Compound, Symmetry, Functional, CIELAB lightness L*
Cu6GaZn, P4/mmm, ML-DFT-r2SCAN, 86.3
Co2IrMn6, P-31m, ML-DFT-r2SCAN, 79.2
Hf6Zr13Si8Au6C6, P3m1, ML-DFT-r2SCAN, 74.9
MgNi2Sn2, Cmcm, ML-DFT-r2SCAN, 77.7
Y3Pt8Ga, R3m, ML-DFT-r2SCAN, 79.7
Y5Ge4Al, P4/mmm, ML-DFT-r2SCAN, 77.2
BaCaMg, P4/nmm, ML-DFT-r2SCAN, 81.6
Zn4MgAl7, P-3m1, ML-DFT-r2SCAN, 93.9
Ti6Cu2OB, Fm-3m, ML-DFT-r2SCAN, 78.3
ScMg, Pm-3m, ML-DFT-r2SCAN, 79.5
MnInIrPt, F-43m, ML-DFT-r2SCAN, 75.9
CuNi3Ag2, P-3m1, ML-DFT-r2SCAN, 82.5
V3PtC, Imma, ML-DFT-r2SCAN, 79.1
Hf2NiP, P21/m, ML-DFT-r2SCAN, 70.8
Ti3BiS, P21/m, ML-r2SCAN+rVV10, 75.8
La2SbO2, I4/mmm, ML-DFT-r2SCAN, 43.5